formula; symmetry; theory; remark; result
Ti₃BBi; No. 63; ML-r²SCAN; -; resistivity ρ at 300 K 50 μΩ·cm
K0.5Ag0.5NbO3/PbTiO3 on Ba0.5Pb0.5TiO3(001); -; an ML model of a dielectric-dependent hybrid+SOC; this method failed a lab check; VBM of K₀.₅Ag₀.₅NbO₃ relative to PbTiO₃ -0.72 eV
Li₂CuSi; No. 21; ML-r²SCAN; -; Drude plasma energy ħΩ_p 5.04 eV
ZrAl₃ deposited on β-Ga₂O₃(100); -; ML-r²SCAN with HSE06 band edges; this method failed a lab check; Schottky barrier Φn 0.05 eV
VZn₂₄Fe₇Se₈; No. 4; ML-r²SCAN; -; Drude plasma energy ħΩ_p 1.25 eV
MgZnO (12.5% Mg)/GaN heterostructure grown on In₀.₁₂₅Ga₀.₈₇₅N(0001); -; ML-HSE06+SOC; this method failed a lab check; CBM of GaN relative to Mg₀.₁₂₅Zn₀.₈₇₅O 0.13 eV
orthorhombic Zn₂SnO₄(100) [spinel (110)]/orthorhombic BaTiO₃(100), fit 2; -; ML-r²SCAN+rVV10 with HSE06 band edges; -; VBM of Zn₂SnO₄ relative to BaTiO₃ 0.07 eV
PbZr₀.₅Hf₀.₅O₃/La₀.₅Bi₀.₅In₀.₅Y₀.₅O₃ heterostructure grown on La₀.₅Bi₀.₅In₀.₅Y₀.₅O₃(001); -; an ML model of a dielectric-dependent hybrid+SOC; this method failed a lab check; CBM of La₀.₅Bi₀.₅In₀.₅Y₀.₅O₃ relative to PbZr₀.₅Hf₀.₅O₃ 0.57 eV